Machine-learning estimates for real and hypothetical materials (not simulated directly)

formula, functional, remark, E_c − E_F at the interface [eV]
AgGaSe₂(101) with a ZrTe₂(0001) overlayer, ML-r2SCAN+rVV10 with HSE06 band edges, this method failed a lab check, 0.75
CrSi₂(10-10) with a NiSi(011) overlayer, ML-r2SCAN+rVV10 with HSE06 band edges, this method failed a lab check, 1.08
I41/amd YSi2(001) on R-3c LaAlO3(10-14), ML-r2SCAN+rVV10 with HSE06 band edges, this method failed a lab check, 1.20
Cs₂PbCl₆(100) with a V₂AlC(0001) overlayer, ML-r2SCAN+rVV10 with HSE06 band edges, this method failed a lab check, 0.65
monoclinic Al₂O₃(100) with a TiN(100) overlayer, ML-r2SCAN+rVV10 with HSE06 band edges, this method failed a lab check, 1.52
"SnO₂(110) with a NiSb(0001) overlayer, lattice match 2", ML-r2SCAN+rVV10 with HSE06 band edges, this method failed a lab check, -0.23
Im-3m Na(110) on C2/c SrSiO3(10-1), ML-r2SCAN+rVV10 with HSE06 band edges, this method failed a lab check, 1.00
cubic CuI(100) with a TiN(100) overlayer, ML-r2SCAN+rVV10 with HSE06 band edges, this method failed a lab check, 1.06
MgAl₂O₄(111) with a VTc(110) overlayer, ML-r2SCAN+rVV10 with HSE06 band edges, this method failed a lab check, 2.65
FeS₂(100) with a MgAg(110) overlayer, ML-r2SCAN+rVV10 with HSE06 band edges, this method failed a lab check, 0.43
RuIn₃(001) with a Ti₉Se₂(010) overlayer, ML-r2SCAN+rVV10 with HSE06 band edges, this method failed a lab check, 0.30
rhombohedral InSe(0001) with a Pt(110) overlayer, ML-r2SCAN+rVV10 with HSE06 band edges, this method failed a lab check, 0.16
I4/m Ti4O5(101) on I41/amd YPO4(110), ML-r2SCAN+rVV10 with HSE06 band edges, this method failed a lab check, 2.45
ZnAl₂O₄(110) with a CoGe₂(111) overlayer, ML-r2SCAN+rVV10 with HSE06 band edges, this method failed a lab check, 2.45
"MgF₂(101) with an Au(110) overlayer, lattice match 2", ML-r2SCAN+rVV10 with HSE06 band edges, this method failed a lab check, 3.80
Li₃As(0001) with a MgAu(110) overlayer, ML-r2SCAN+rVV10 with HSE06 band edges, this method failed a lab check, 0.23
HfGeO₄(103) with a Pt₂B(0001) overlayer, ML-r2SCAN+rVV10 with HSE06 band edges, this method failed a lab check, 3.17
I4/mmm In(101) on P4/nmm LaCuOSe(102), ML-r2SCAN+rVV10 with HSE06 band edges, this method failed a lab check, 1.62
OsSb₂(010) with a BaMoO₃(100) overlayer, ML-r2SCAN+rVV10 with HSE06 band edges, this method failed a lab check, 0.13
TbN(100) with a Zr₂Se(110) overlayer, ML-r2SCAN+rVV10 with HSE06 band edges, this method failed a lab check; 4f levels left out, -0.32
Pm-3m ThTe(100) on F-43m InP(110), ML-r2SCAN+rVV10 with HSE06 band edges, this method failed a lab check, 0.29
YScO₃(110) with a Pd₃Sn(111) overlayer, ML-r2SCAN+rVV10 with HSE06 band edges, this method failed a lab check, 3.54
MnSe(100) with a fcc Co(100) overlayer, ML-r2SCAN+rVV10 with HSE06 band edges, this method failed a lab check, 1.12
Pm-3m YMg(110) on I-42m Cu2HgGeS4(110), ML-r2SCAN+rVV10 with HSE06 band edges, this method failed a lab check, 0.21